Properties predicted by machine learning for known or invented materials (not simulated directly):

With ML-r²SCAN+rVV10, we obtain for orthorhombic aluminum phosphide (AlP2) [Pnma] (at a temperature of 300 K) a median mean free path of heat-carrying phonons of 111 nm.

Calculations on Rh(111) on Co-ended CoSi(111) (FeSi structure) with ML-r²SCAN+rVV10 yield an equilibrium interface separation d_eq of 1.5 Å.

Calculations on EuBa6 [P63/mmc] with ML-r²SCAN yield a slope of ln(magnetic moment) vs. ln(volume) of 0.0.

With ML-r²SCAN, we obtain for hexagonal AuC2NW4 [P-6m2] a bandwidth of hyperbolic dispersion of 0.00 eV.

With ML-r²SCAN, we obtain for orthorhombic CuEr3Ge7NaY3 [Pnma] a ⟨ε_2^inter⟩ (800–2500 nm) of 23.

Calculations on triclinic C20H16Cd2Br10O16 [P-1] with ML-r²SCAN + SOC yield a spin-orbit-induced spin splitting in the conduction band of 0 meV.

Calculations on tetragonal Zr-Fe-Pt compound ZrFe2Pt [P4/mmm] with ML-r²SCAN yield an interband ε_2 at 1 eV of 24.

With ML-r²SCAN+rVV10, we obtain for Cu3Au(111) on Ti-ended Ti2AlC(0001) (211 MAX structure) (remark: this method failed a lab check) an effective work of adhesion min(W_sep, 2γ_metal) of 3.3 J m⁻².

With ML-r²SCAN+U, we obtain for cubic cadmium calcium vanadium oxide (Cd2CaVO6) [Fm-3m] an elastic stiffness C11 of 205 GPa.

Calculations on trigonal Ag-Sn compound Ag5Sn [P-3m1] with ML-r²SCAN yield an elastic stiffness C44 of 20 GPa.

With ML-r²SCAN+rVV10, we obtain for trigonal La-Co-Sr compound La6Co2Sr [P-31m] a Young's modulus of 22 GPa.

With ML-r²SCAN, we obtain for Mn2V3FeNi3 [Fmm2] a bandwidth of hyperbolic dispersion of 0.00 eV.

Calculations on Cs2KTlAg2I6 [C2/m] with ML-r²SCAN+rVV10 shifted to the HSE06 gap yield a long-wavelength Δn of 0.06.

Calculations on the triclinic BeCaO7P2 (101) surface [P-1] with ML-r²SCAN yield an energy of occupied surface states above the valence band maximum of 0.7 eV.

Calculations on monoclinic O8SbTi2Tl [C2/m] with ML-r²SCAN shifted to the HSE06 gap yield a real part of the complex refractive index at 589 nm of 2.3.

With ML-r²SCAN, we obtain for Na2Ca2GaH6Pd [P1] an averaged LO-phonon energy E_LO of 46 meV.

With ML-r²SCAN, we obtain for tetragonal Ba3Br2O5Tb2 [I4/mmm] a transverse sound velocity of 2.3 km/s.

Calculations on triclinic Br6H32P2Si14Te [P-1] with ML-r²SCAN+rVV10 shifted to the HSE06 gap yield a real part of the complex refractive index at 589 nm of 2.0.

Calculations on orthorhombic Pt-Au-Cu compound Pt2Au3Cu2 [Pmmm] with ML-r²SCAN yield a 550 nm reflectance of 61 %.

With ML-r²SCAN, we obtain for trigonal Ba3Ca2La6Si15Y4 [P-3m1] a 650 nm reflectance of 47 %.

With ML-r²SCAN, we obtain for tetragonal Ti-Ir-In compound Ti2IrIn [P4/mmm] an elastic stiffness C11 of 268 GPa.

With ML-r²SCAN, we obtain for the monoclinic Cu5Fe2Ge2Mg2S12 (013) surface [Pm] a predicted band gap at the surface of 0.2 eV.

With ML-r²SCAN, we obtain for rhombohedral BiMo2NbOSr [R3] a predicted band-gap energy (incl. SOC) of 0.0 eV.

With ML-r²SCAN, we obtain for TlPuVO6 [C2] an E(VB) − E(VB−1) in the spin channel of the valence-band maximum of 0.23 eV.

With ML-HSE, we obtain for the (10-10) face of trigonal radium strontium oxide (RaSr2O3) [P-3m1] (from the bulk band edges) an electron affinity (EA) of 0.3 eV.

Calculations on cubic copper nickel tin sulfide (Cu6NiSnS8) [F-43m] with ML-r²SCAN yield a Fermi-level density of states of 0.71 per eV per atom.

Calculations on tetragonal Yb-Au compound YbAu2 [I4/mmm] with ML-r²SCAN yield a phonon cutoff frequency of 143 1/cm.

With ML-r²SCAN+rVV10, we obtain for trigonal strontium zinc antimonide (SrZn2Sb2) [P-3m1] a D(E_F) with spin-orbit interaction of 0.024 per eV per atom.

Calculations on tetragonal indium silver tin telluride (In15Ag3Sn5Te) [I4/m] with ML-r²SCAN yield a cohesive energy of 2.6 eV per atom.

With ML-r²SCAN, we obtain for monoclinic indium germanide (InGe3) [P21/m] a lowest volume plasmon energy E_p of 15 eV.

Calculations on PbV(PO4)2 [C2/m] (at 300 K) with ML-r²SCAN+U yield an anharmonic linewidth/frequency (heat-capacity-weighted, %) of 4.0.

Calculations on tetragonal titanium cobalt iridium germanide (TiCoIrGe) [I-4m2] with ML-r²SCAN yield a Fermi-level density of states of 0.17 per eV per atom.